Estimates for ideal, clean interfaces

Crystal & Theory & Remark & Work of separation [J/m²] \\
\hline
Ta$_{2}$Se(001) [P4/nmm] on top of CuAlTe$_{2}$(110) [I$\bar{4}$2d] & surrogate r2SCAN+rVV10 & this method failed a lab check: work of separation & 0.28 \\
Li(110) deposited on Zr-ended SrZrO$_{3}$(010) & surrogate r2SCAN+rVV10 & this method failed a lab check: a work of adhesion's change between two substrates & 1.07 \\
I41/amd WB(001) on P4132 Ta3Al2C(100) & surrogate r2SCAN+rVV10 & - & 4.3 \\
CuZn(110) deposited on Si$_{2}$N$_{2}$O(010) & surrogate r2SCAN+rVV10 & this method failed its lab check & 1.79 \\